| Formula | Space group | Functional | Spin polarization P at the Fermi energy [%] |
|---|---|---|---|
| CoPtGa | Cm, No. 8 | ML-r2SCAN meta-GGA | -26 |
| Co5Pd3 | I-4m2 | ML-r2SCAN meta-GGA | -65 |
| RhIr<sub>2</sub>Ca<sub>3</sub> | P4/mmm, No. 123 | ML-r2SCAN meta-GGA | -8 |
| Co<sub>7</sub>In<sub>3</sub> | C2/m, No. 12 | ML-r2SCAN meta-GGA | -47 |